Ag3Pt2SeS4O3 (space group P1); ML-r2SCAN meta-GGA; effective mass of a hole (m*_h) 1.6 m0